# Neural-network predictions for real and hypothetical materials

ML-DFT-HSE06 run on Ac₂OSe₂ in Pnma, (100) surface plane, from the bulk band edges finished: E_vac − E_VBM = 5.2 eV
ML-r²SCAN+rVV10 run on ordered ZnTe₀.₃₇₅Se₀.₁₂₅S₀.₅ in P1 (remark: without LO-TO splitting) finished: highest phonon wavenumber at q = 0 (without LO–TO splitting) = 307 cm⁻¹
ML-DD-RSH-CAM with spin-orbit coupling run on C13H21NaO4 in Iba2 finished: predicted band-gap energy = 8.0 eV
ML-r²SCAN+rVV10 with HSE06 band edges run on Pm-3m ScPd3(100) on P63/mmc MoTe2(0001) (remark: this method failed a lab check) finished: Schottky barrier height for electrons = 0.4 eV
ML-DFT-r2SCAN run on Al₃Pt in Pm3̄n (remark: without LO-TO splitting) finished: highest phonon wavenumber at q = 0 (without LO–TO splitting) = 375 cm⁻¹
ML-DFT-r2SCAN run on largely disordered OsY gate on a-Al₂O₃, interfacial oxygen 2 nm⁻² (remark: a learned potential made the glass) finished: W_sep (unrelaxed) = 3.8 J/m2
ML-DFT-r2SCAN run on Ag2AuRhS4 in P1 finished: bulk modulus B0 = 65 GPa
ML-DFT-r2SCAN run on In4Ni5Pd10 in Cmcm finished: predicted band-gap energy = 0.0 eV